Output of a DFT surrogate for real and hypothetical materials (not simulated directly)

When Al4PbCaO8 (Imm2) is calculated with ML-r2SCAN meta-GGA (remark: without LO-TO splitting), the highest-frequency Γ mode without LO–TO splitting is 915 1/cm. We ran ML-r2SCAN meta-GGA on Ta deposited on InAlAs2(001) and found that its areal energy density of the interface is 0.35 J m-2. When NbHf3B4(011) (Amm2) is calculated with an ML model of the study of adsorption in HSE06+D4 (starting from r²SCAN's structures), the O adsorption energy (HSE06+D4) is -3.07 eV. When Cu4Pd7Dy (P4/mmm) is calculated with ML-r2SCAN meta-GGA, the heat of formation is -0.35 eV atom⁻¹. We ran ML-HSE06 hybrid DFT on AsSO5 (P212121) and found that its ε_inf is 3.13. We ran ML-r2SCAN meta-GGA on AgPd4Sr2Sb3 (P-4m2) and found that its heat of formation is -0.75 eV atom⁻¹. We ran ML-r2SCAN meta-GGA on Ba7PdCo6O18 (R-3) and found that its total (electronic + ionic) dielectric constant is 18.4. We ran ML-HSE06 hybrid DFT on amorphous La0.55Si0.45OxNy (N/(N+O) = 0.19) (remark: a learned potential made the glass) and found that its estimated band gap (tail states included) is 4.43 eV.